Learned estimates of DFT results for possibly hypothetical materials

tetragonal Cu2 Mg2 O3 (102) in #141 / ML-r²SCAN / surface energy γ 0.94 J/m²
cubic Ni8 Te7 W1 Y8 (101) in #216 / ML-r²SCAN / surface energy γ 1.01 J/m²